Machine-learning estimates, not calculations

[ML-r2SCAN+rVV10] Ni(100) (Fm-3m) on Co3O4(100) (Fd-3m) (remark: this method failed a lab check: work of separation): work of separation = 2.99 J/m²
[ML-r2SCAN+rVV10] BeO2H2(001) (P2_12_12_1) on RuAs2(101) (Pnnm): work of separation = 0.79 J/m²
[ML-r2SCAN+rVV10] Ti9Se2(100) (Pbam) on TiRu(100) (Pm-3m): work of separation = 5.77 J/m²
[ML-r2SCAN+rVV10] W(110) on CoSi2(110) (fluorite structure) (remark: this method has passed no lab check, and failed one on pairs that react): work of separation = 4.63 J/m²